{"compound": "a-Si–Al–O–N (34.8 at.% Si, 3.4 at.% Al, 35.8 at.% O and 25.9 at.% N)", "method": "ML-r²SCAN with HSE06's shift", "remark": "a learned potential made the glass; this method failed a lab check", "estimated E_g (Tauc) [eV]": 5.34}
{"compound": "amorphous Fe88Zr12 oxynitride with 42% N", "method": "ML-r²SCAN with HSE06's shift", "remark": "a learned potential made the glass; this method failed a lab check", "estimated E_g (Tauc) [eV]": 2.97}
{"compound": "a-GeSbSe (atomic ratio Ge:Sb:Se = 26:23:51)", "method": "ML-r²SCAN with HSE06's shift", "remark": "a learned potential made the glass; this method failed a lab check", "estimated E_g (Tauc) [eV]": 0.92}
{"compound": "a-Si–Ba–La–W–O–N (21.4 at.% Si, 11.3 at.% Ba, 3 at.% La, 1.9 at.% W, 58.7 at.% O and 3.7 at.% N)", "method": "ML-r²SCAN with HSE06's shift", "remark": "a learned potential made the glass; this method failed a lab check", "estimated E_g (Tauc) [eV]": 5.06}
{"compound": "a-Ge–Zr–W–In–O (13.4 at.% Ge, 8.1 at.% Zr, 7.8 at.% W, 1.9 at.% In and 68.9 at.% O)", "method": "ML-r²SCAN with HSE06's shift", "remark": "a learned potential made the glass; this method failed a lab check", "estimated E_g (Tauc) [eV]": 4.43}
{"compound": "a-GeAsS (atomic ratio Ge:As:S = 34:37:29)", "method": "ML-r²SCAN with HSE06's shift", "remark": "a learned potential made the glass; this method failed a lab check", "estimated E_g (Tauc) [eV]": 0.86}
{"compound": "amorphous Ga79Si21 oxynitride with 17% N", "method": "ML-r²SCAN with HSE06's shift", "remark": "a learned potential made the glass; this method failed a lab check", "estimated E_g (Tauc) [eV]": 3.55}
{"compound": "a-Hf–Zr–Si–O (17 at.% Hf, 11.7 at.% Zr, 4.7 at.% Si and 66.7 at.% O)", "method": "ML-r²SCAN with HSE06's shift", "remark": "a learned potential made the glass; this method failed a lab check", "estimated E_g (Tauc) [eV]": 5.35}
{"compound": "a-B–Al–Si–O–N (21.1 at.% B, 14 at.% Al, 8.8 at.% Si, 28.1 at.% O and 28.1 at.% N)", "method": "ML-r²SCAN with HSE06's shift", "remark": "a learned potential made the glass; this method failed a lab check", "estimated E_g (Tauc) [eV]": 4.95}
{"compound": "a-Te–Sc–O (19.8 at.% Te, 16.2 at.% Sc and 64 at.% O)", "method": "ML-r²SCAN with HSE06's shift", "remark": "a learned potential made the glass; this method failed a lab check", "estimated E_g (Tauc) [eV]": 3.83}
{"compound": "a-Y–Mg–Zr–O (32 at.% Y, 5.7 at.% Mg, 2.8 at.% Zr and 59.4 at.% O)", "method": "ML-r²SCAN with HSE06's shift", "remark": "a learned potential made the glass; this method failed a lab check", "estimated E_g (Tauc) [eV]": 5.23}
{"compound": "a-GeSbSe (atomic ratio Ge:Sb:Se = 19:18:63)", "method": "ML-r²SCAN with HSE06's shift", "remark": "a learned potential made the glass; this method failed a lab check", "estimated E_g (Tauc) [eV]": 1.64}
{"compound": "a-GeTeSe (atomic ratio Ge:Te:Se = 14:68:18)", "method": "ML-r²SCAN with HSE06's shift", "remark": "a learned potential made the glass; this method failed a lab check", "estimated E_g (Tauc) [eV]": 0.70}
{"compound": "a-ZnAsSe (atomic ratio Zn:As:Se = 26:27:47)", "method": "ML-r²SCAN with HSE06's shift", "remark": "a learned potential made the glass; this method failed a lab check", "estimated E_g (Tauc) [eV]": 1.63}
{"compound": "a-Hf–Si–Al–Lu–O (18.3 at.% Hf, 9 at.% Si, 3.8 at.% Al, 3.5 at.% Lu and 65.5 at.% O)", "method": "ML-r²SCAN with HSE06's shift", "remark": "a learned potential made the glass; this method failed a lab check", "estimated E_g (Tauc) [eV]": 5.80}
{"compound": "a-Si–Ga–O (23.9 at.% Si, 11.3 at.% Ga and 64.8 at.% O)", "method": "ML-r²SCAN with HSE06's shift", "remark": "a learned potential made the glass; this method failed a lab check", "estimated E_g (Tauc) [eV]": 5.01}